Estimated by a model fitted to DFT

crystal & theory & remark & work of separation [J/m²] \\
\hline
I4/mcm CuAl2(110) on Cmcm ScGe(001) & estimated r²SCAN+rVV10 & - & 1.9 \\
Pm-3m TmTl(100) on I-42d ZnSnAs2(100) & estimated r²SCAN+rVV10 & this method failed a lab check: work of separation & 2.6 \\
Pm$\bar{3}$m LaMg (110)/Pm$\bar{3}$m ZrRu (100) interface & estimated r²SCAN+rVV10 & - & 4 \\
P6$_{3}$/mmc Ta$_{3}$AlC$_{2}$ (0001)/Fm$\bar{3}$m TiN (100) interface & estimated r²SCAN+rVV10 & - & 2.9 \\
Im-3m W(110) on F-43m ErNiSb(110) & estimated r²SCAN+rVV10 & this method failed a lab check: work of separation & 3.6 \\
I4/m Ti$_{4}$O$_{5}$ (001)/Fm$\bar{3}$m NaH (100) interface & estimated r²SCAN+rVV10 & this method failed a lab check: work of separation & 1.2 \\
P6$_{3}$/mmc Be (0001)/4H SiC (0001)B interface & estimated r²SCAN+rVV10 & this method failed a lab check: work of separation & 3.1 \\
I4/m Nb$_{5}$Te$_{4}$ (110)/Im$\bar{3}$m Cr (110) interface & estimated r²SCAN+rVV10 & - & 1.9 \\
Pm-3m BaMoO3(100) on Pmmn CuTe(001) & estimated r²SCAN+rVV10 & - & 1 \\
Ibam Ti$_{6}$Ge$_{5}$ (010)/Pm$\bar{3}$n Nb$_{3}$Ge (100) interface & estimated r²SCAN+rVV10 & - & 4 \\
Pm$\bar{3}$m TiTc (100)/Pm$\bar{3}$m Sc$_{3}$InN (100) interface & estimated r²SCAN+rVV10 & - & 4.9 \\
P6$_{3}$/mmc WSe$_{2}$ (0001)/Pm$\bar{3}$m KZnF$_{3}$ (110) interface & estimated r²SCAN+rVV10 & - & 0.3 \\
Cmce Ga(001) on P4/nmm NdSF(001) & estimated r²SCAN+rVV10 & this method failed a lab check: work of separation & 0.7 \\
Fm$\bar{3}$m CaF$_{2}$ (110)/Fm$\bar{3}$m Mg$_{2}$Si (111) interface & estimated r²SCAN+rVV10 & - & 0.9 \\
P4$_{2}$/nmc HgI$_{2}$ (001)/F$\bar{4}$3m ScPtSb (100) interface & estimated r²SCAN+rVV10 & - & 1.2 \\
Fm$\bar{3}$m Na$_{2}$O (111)/Immm CsO (010) interface & estimated r²SCAN+rVV10 & - & 0.3 \\
Pm$\bar{3}$m NbO (100)/R32 Ni$_{3}$S$_{2}$ (10$\bar{1}$1) interface & estimated r²SCAN+rVV10 & - & 2.9 \\
Cmcm ZrGe$_{2}$ (010)/Pm$\bar{3}$m Ni$_{3}$Si (100) interface & estimated r²SCAN+rVV10 & - & 4.3 \\
Pm$\bar{3}$m Fe$_{4}$N (111)/P$\bar{3}$1m Ta$_{2}$N (11$\bar{2}$$\bar{1}$) interface & estimated r²SCAN+rVV10 & - & 4.3 \\
C2/m Ni$_{3}$Sn$_{4}$ (100)/Im$\bar{3}$m W (111) interface & estimated r²SCAN+rVV10 & - & 4.5 \\
P6/mmm ThNi$_{2}$ (0001)/P$\bar{6}$m2 InSe (0001) interface & estimated r²SCAN+rVV10 & this method failed a lab check: work of separation & 2.1 \\
Pm-3n Mo3Ga(111) on P-3m1 Zr5Te6(10-10) & estimated r²SCAN+rVV10 & - & 2.7 \\
R$\bar{3}$c Ti$_{2}$O$_{3}$ (01$\bar{1}$2)/Fm$\bar{3}$m CoSi$_{2}$ (110) interface & estimated r²SCAN+rVV10 & - & 1.8 \\
CuZn (110) bonded to HfGeO$_{4}$ (001) & estimated r²SCAN+rVV10 & this method failed a lab check: a work of adhesion's change between two substrates & 0.6 \\
Fm-3m TiN(100) on Pnma GeSe(100) & estimated r²SCAN+rVV10 & this method failed a lab check: work of separation & 0.8 \\
Pmc2$_{1}$ AlGaN$_{2}$ (100) [wurtzite (11-20)]/4H SiC (11$\bar{2}$0) interface & estimated r²SCAN+rVV10 & - & 4.7 \\
Fd$\bar{3}$m YIr$_{2}$ (100)/P6$_{3}$/mmc Sm (0001) interface & estimated r²SCAN+rVV10 & - & 3.6 \\
P6$_{3}$/mmc AuSn (0001)/R$\bar{3}$m NaTmS$_{2}$ (0001) interface & estimated r²SCAN+rVV10 & this method failed a lab check: work of separation & 0.9 \\
C2/m CuAl (10$\bar{1}$)/P6/mmm YB$_{2}$ (10$\bar{1}$0) interface & estimated r²SCAN+rVV10 & - & 3.8 \\
Fm$\bar{3}$m ScAs (100)/P6$_{3}$/mcm Zr$_{5}$Al$_{3}$C (10$\bar{1}$0) interface & estimated r²SCAN+rVV10 & - & 2 \\
I4/mmm Ca4As2O(101) on Fd-3m Ge(111) & estimated r²SCAN+rVV10 & - & 1.3 \\
P4/mbm Mo$_{3}$B$_{2}$ (201)/Cmcm NiB (010) interface & estimated r²SCAN+rVV10 & - & 3.7 \\